Estimated by a model fitted to DFT

compound; space group; case; functional; result
HfZrO4; Pc; W substituting for Zr and substitutional C on the Hf site side by side, an ordered alloy; estimated HSE06; pair binding energy (C_Hf(-2) + W_Zr(0) → C_Hf–W_Zr(-2)) 0.83 eV
bixbyite In2O3; Ia-3; one Nb atom in place of a host In atom directly beside a single Cl atom replacing O; ML-HSE06; neutral binding energy -0.9 eV
diamond cubic Si; Fd-3m; single Li interstitial with the Ni interstitial as its nearest neighbour; ML-predicted HSE06; binding energy, neutral complex from neutral partners 0.08 eV
h-BN; -; 1NN complex of substitutional S on the N site with Mo substituting for B; ML-estimated HSE06; binding energy of the 0 complex 2.64 eV
zinc-blende InP; -; 1NN complex of the Sn-on-In substitution with the N interstitial; ML-HSE06; binding energy (Fermi level at the conduction band's bottom) 0.68 eV
hexagonal La2O3; P-3m1; nearest-neighbour configuration of one P atom in place of a host La atom and Be at a site normally held by La; ML-estimated HSE06; complex binding energy for total charge -4 0.2 eV
zinc-blende GaSb; F-43m; complex of phosphorus on the antimony site and a lithium atom at an interstitial site; surrogate HSE06; pair binding energy at total charge -1 -0.03 eV
zircon-type ZrSiO4; -; Al on the Zr site paired with Sc substituting for Zr; estimated HSE06; binding energy (positive if they attract) (between neutral defects) 0.77 eV
HfO2; Pca21; interstitial C next to interstitial vanadium (V, which isn't a vacancy); estimated HSE06 hybrid DFT; binding energy (Fermi level at the host's own trapped hole's level, energy released on pairing) -1.58 eV
quartz (silica); #154; complex formed by substitutional Y on the Si site and the vanadium interstitial; surrogate HSE06 hybrid DFT; complex binding energy for Fermi level at the valence band maximum (energy cost of separating the pair) 0.53 eV
rutile GeO2; -; Ca_Ge-Hf_Ge complex; ML-HSE06; fixed-charge binding energy for Ca_Ge(-1) + Hf_Ge(0) → Ca_Ge–Hf_Ge(-1) 0.25 eV
cubic GaAs; -; I at an As site next to a K interstitial; ML-predicted HSE06; pair binding energy at total charge +1 0.13 eV